Estimated by a model fitted to DFT

[ML-predicted HSE06] SrTiO3 (I4/mcm), N_int(-3), tetragonal: migration barrier = 1.64 eV